Estimates for ideal, clean interfaces

When P63/mmc C(0001) on P63/mmc La(0001) is calculated with ML-predicted r2SCAN+rVV10, the separation work is 0.91 J/m².
When NbTe2(20-1) on a LaCu2(0001) substrate is calculated with ML-predicted r2SCAN+rVV10, the separation work is 1.67 J/m².
When NbP(001) on a ZrGe(001) substrate is calculated with ML-predicted r2SCAN+rVV10, the separation work is 3.39 J/m².
When the Pb(001)/anti-rutile-type Ti2N(110) interface is calculated with ML-predicted r2SCAN+rVV10 (remark: this method has passed no lab check, and failed one on pairs that react), the ideal work of separation (W_sep) is 2.15 J/m².
When Ti3B4(001) on a Ba2ZnSb2(010) substrate is calculated with ML-predicted r2SCAN+rVV10 (remark: this method failed a lab check: work of separation), the separation work is 1.08 J/m².
We ran ML-predicted r2SCAN+rVV10 on TbTe(100) on a Ti8C5(01-12) substrate and found that its separation work is 1.52 J/m².
When the CuPd(110)/Si-ended W5Si3-type W5Si3(110) interface is calculated with ML-predicted r2SCAN+rVV10 (remark: this method has passed no lab check, and failed one on pairs that react), the ideal work of separation (W_sep) is 3.57 J/m².
When the NiAl(110)/orthorhombic perovskite-type YAlO3(010) interface is calculated with ML-predicted r2SCAN+rVV10 (remark: this method failed a lab check: a work of adhesion's change between two substrates), the ideal work of separation (W_sep) is 2.04 J/m².